These calculated values have been blurred a little, so none is exact.

Turning to vacancy-mediated aluminum diffusion on the zinc sublattice in zinc selenide (ZnSe) (-1 charge state), the approximate hybrid DFT (HSE06) top of the highest hop in which the guest moves amounts to about 1.59 eV.
For the top of the highest hop in which the guest moves of vacancy-mediated silicon diffusion on the gallium sublattice in gallium nitride (GaN) (-2 charge state), approximate hybrid DFT (HSE06) yields 3.7 eV.
Approximate DFT (r2SCAN) predicts the top of the highest hop in which the guest moves for Zr migration by the vacancy mechanism in GaSb (F-43m, zinc-blende, on Ga's site, paired with a vacancy of Ga, charge -2) to be about 0.99 eV.
[approximate DFT (r2SCAN)] The top of the highest hop in which the guest moves for vacancy-mediated zinc diffusion on the boron sublattice in zinc-blende boron arsenide (-4 charge state) (remark: The guest and the vacancy have formal charges of one sign, so they may repel, and be kept together only by the definition; In r2SCAN a form with the empty site further from the guest, or the host further rearranged, lies up to 0.2 eV below the lowest compact form; The r2SCAN search in 216 sites also met a path whose top is at only about 3.1 eV) is 1.2 eV.
Approximate DFT (r2SCAN) | Cl migration by the vacancy mechanism in HfSiO4 (I41/amd, zircon-type, on O's site, paired with a vacancy of O, charge +3) | top of the highest hop in which the guest moves | about 2.98 eV
As for O migration by the vacancy mechanism in Si3N4 (P63/m, β-phase, on N's site, paired with a vacancy of N, charge +2) (remark: At the highest saddle the closed shell isn't the lowest electronic state), the top of the highest hop in which the guest moves with approximate DFT (r2SCAN) comes out at about 4.15 eV.
The entry for vacancy-mediated zirconium diffusion on the tin sublattice in rutile tin dioxide (-4 charge state) records the approximate DFT (r2SCAN) top of the highest hop in which the guest moves as about 3.39 eV.
Approximate hybrid DFT (HSE06) | vacancy-mediated titanium diffusion on the indium sublattice in bixbyite indium(III) oxide (-2 charge state) (remark: The lowest form's or the saddle's largest moves, in the smaller cell and then in HSE06, add up to over 0.8 Å, so HSE06's value is less sure) | top of the highest hop in which the guest moves | about 2.6 eV
The approximate hybrid DFT (HSE06) top of the highest hop in which the guest moves for vacancy-mediated gallium diffusion on the carbon sublattice in diamond-cubic carbon (-2 charge state, unpaired electrons: 1) (remark: r2SCAN's barrier changed by -0.39 eV from the smaller supercell to the larger, so it may not be converged in the cell's size) is 8.40 eV.
[approximate hybrid DFT (HSE06)] The top of the highest hop in which the guest moves for vacancy-mediated carbon diffusion on the oxygen sublattice in zircon-type hafnium silicate (-2 charge state) (remark: At the highest saddle the closed shell isn't the lowest electronic state) is 3.84 eV.
Evaluating the top of the highest hop in which the guest moves for vacancy-mediated nitrogen diffusion on the arsenic sublattice in gallium arsenide (GaAs) (+1 charge state) with approximate DFT (r2SCAN) gives 2.83 eV.
The top of the highest hop in which the guest moves that approximate hybrid DFT (HSE06) assigns to vacancy-mediated gallium diffusion on the lanthanum sublattice in hexagonal lanthana (-3 charge state) is about 0.6 eV.
The top of the highest hop in which the guest moves that approximate DFT (r2SCAN) assigns to Mg migration by the vacancy mechanism in TiO2 (P42/mnm, rutile, on Ti's site, paired with a vacancy of Ti, charge -6) (remark: 1 of the search's elastic bands or relaxations gave no result, which could hide a lower path; The guest and the vacancy have formal charges of one sign, so they may repel, and be kept together only by the definition) is about 1.13 eV.
Next is Ge migration by the vacancy mechanism in AlAs (F-43m, zinc-blende, on Al's site, paired with a vacancy of Al, charge -2), where approximate DFT (r2SCAN) puts the top of the highest hop in which the guest moves at 2.1 eV.
[approximate hybrid DFT (HSE06)] The top of the highest hop in which the guest moves for As migration by the vacancy mechanism in SiC (F-43m, 3C, on Si's site, paired with a vacancy of Si, charge +1) (remark: In r2SCAN the search met a form with two or more host atoms on other elements' sites, 2.7 eV under the path's top; The program warned of excitonic_instability at the lowest form or on the highest hop, so an electronic state may not be the lowest; At the highest saddle the closed shell isn't the lowest electronic state; If the spin changes on the way, to 2 unpaired electrons, the barrier in r2SCAN could be as low as 5.59 eV; If the spin changes on the way, to 2 unpaired electrons, the barrier in HSE06 could be as low as 6.25 eV) is 7.11 eV.
According to approximate DFT (r2SCAN), the top of the highest hop in which the guest moves for vacancy-mediated titanium diffusion on the platinum sublattice in platinum (Pt) (remark: The lowest form has the vacancy as far from the guest as the definition allows, so they may repel, and be kept together only by the definition) equals 1.34 eV.
Method: approximate hybrid DFT (HSE06); property: top of the highest hop in which the guest moves; structure: vacancy-mediated oxygen diffusion on the carbon sublattice in 3C-silicon carbide (+2 charge state); value: 2.53 eV.
The approximate hybrid DFT (HSE06) value of the top of the highest hop in which the guest moves for vacancy-mediated iron diffusion on the aluminum sublattice in corundum aluminum oxide (-3 charge state, unpaired electrons: 5) (remark: 1 of the search's elastic bands or relaxations gave no result, which could hide a lower path) is about 2.20 eV.
